Surrogate-model predictions

We ran ML-predicted HSE06 on the N(O)–Sn(Zr) center in baddeleyite (O₂Zr) (remark: shallow levels aren't counted) and found that its charge-state transition level (1−/3−) referenced to the VBM is 4.61 eV.
When the Be(Zr)–Ta(Hf) center in HfO₄Zr in Pc, No. 7 (atomically ordered alloy) is calculated with ML-predicted HSE06 (remark: shallow levels aren't counted), the charge-state transition level (0/1−) referenced to the VBM is 1.21 eV.
We ran surrogate HSE06 on the Be(Mg)–Nᵢ center in MgO and found that its pair binding energy ((Be(Mg)–Nᵢ)[3+] from Be(Mg)[1+] + Nᵢ[2+], positive if bound) is 2.1 eV.
We ran ML-estimated HSE06 on the Mn(Hf)–Y(Hf) center in monoclinic HfO₂ in P2₁/c, No. 14 (remark: shallow levels aren't counted) and found that its charge-state transition level (2−/3−) referenced to the VBM is 3.15 eV.
We ran estimated HSE06 on Ca on Ge's site next to Sn on Ge's site in rutile GeO2 in P42/mnm and found that its pair binding energy ((Ca(Ge)–Sn(Ge))[1+] from Ca(Ge)[1+] + Sn(Ge)[0], positive if bound) is 0.13 eV.
We ran ML-r²SCAN on Inᵢ migration in 3C-CSi in F4̄3m, No. 216 (q=+3) and found that its migration barrier is 3.26 eV.
We ran ML-estimated HSE06 on Si on O's site next to Zn on Ga's site in beta-Ga2O3 in C2/m (remark: shallow levels aren't counted) and found that its charge-state transition level (3+/1+) referenced to the VBM is 2.74 eV.
We ran surrogate r²SCAN on Pdᵢ migration in rutile O₂Sn in P4₂/mnm, No. 136 (q=+1) and found that its migration barrier is 0.4 eV.
We ran ML-HSE06 on the Ga(Ge)–Zn(Ge) center in Ge (remark: shallow levels aren't counted) and found that its charge-state transition level (2−/3−) referenced to the VBM is 0.5 eV.
When B on N's site next to Se on N's site in h-BN in P63/mmc is calculated with ML-HSE06, the pair binding energy ((B(N)–Se(N))[0] from B(N)[1−] + Se(N)[1+], positive if bound) is 1.46 eV.
We ran estimated HSE06 on a vacancy of As next to interstitial F in zinc-blende AlAs in F-43m and found that its pair binding energy (Fermi energy at mid-gap, positive if bound) is 1.78 eV.
When nitrogen-vacancy-assisted migration of nitrogen-site ruthenium in WC-type NTa in P6̄m2, No. 187 is calculated with ML-estimated r²SCAN, the migration barrier is 4.9 eV.
When Crᵢ migration in AsGa (q=0) is calculated with ML-predicted HSE06, the migration barrier is 0.57 eV.
When the Ga(Si)–Clᵢ center in Si is calculated with ML-HSE06, the pair binding energy (Fermi energy at the conduction band edge, positive if bound) is 0.69 eV.
When Y on Zn's site next to interstitial Li in wurtzite ZnO in P63mc is calculated with surrogate HSE06, the pair binding energy ((Y(Zn)–Liᵢ)[2+] from Y(Zn)[1+] + Liᵢ[1+], positive if bound) is -0.39 eV.
We ran ML-estimated HSE06 on interstitial Mn next to interstitial Na in alpha-Al2O3 in R-3c (remark: shallow levels aren't counted) and found that its charge-state transition level (2+/1+) referenced to the VBM is 4.98 eV.
We ran surrogate HSE06 on In on Be's site next to interstitial Co in wurtzite BeO in P63mc and found that its pair binding energy ((In(Be)–Coᵢ)[1−] from In(Be)[1−] + Coᵢ[0], positive if bound) is 1.66 eV.
We ran surrogate HSE06 on Clᵢ migration in anatase O₂Ti in I4₁/amd, No. 141 (q=+3) and found that its migration barrier is 1.39 eV.
We ran ML-estimated HSE06 on Ge on Ga's site next to Na on In's site in InGaZnO4 in P2/m (an ordered alloy) (remark: shallow levels aren't counted) and found that its charge-state transition level (1+/0) referenced to the VBM is 0.31 eV.
When silicon-vacancy-assisted migration of silicon-site ruthenium in fluorite-type CoSi₂ in Fm3̄m, No. 225 is calculated with ML-r²SCAN, the migration barrier is 1.99 eV.
We ran ML-estimated HSE06 on the Be(Mo)–Ti(Mo) center in 2H-MoS₂ in P6₃/mmc, No. 194 and found that its pair binding energy (neutral defects, positive if bound) is 0.63 eV.
We ran ML-HSE06 on the Coᵢ–Oᵢ center in bixbyite In₂O₃ (remark: shallow levels aren't counted) and found that its charge-state transition level (3+/2+) referenced to the VBM is 0.66 eV.
We ran estimated r²SCAN on F migration by the interstitial mechanism in GaN in P63mc (wurtzite, charge +1) and found that its migration barrier is 1.84 eV.
When Ga on Si's site next to Li on Ge's site in zinc-blende SiGe in F-43m (an ordered alloy) is calculated with ML-estimated HSE06 (remark: shallow levels aren't counted), the charge-state transition level (0/1−) referenced to the VBM is 0.26 eV.